Estimates for ideal, clean interfaces

Calculations on the Pd (111)/BP (111)B interface with ML-r2SCAN+rVV10 (remark: this method failed a lab check: work of separation) yield an ideal work of separation of 3.32 J/m².

Calculations on the InGaP2 (112) [zincblende (110)]/CuGaS2 (101) interface with ML-r2SCAN+rVV10 yield an ideal work of separation of 0.92 J/m².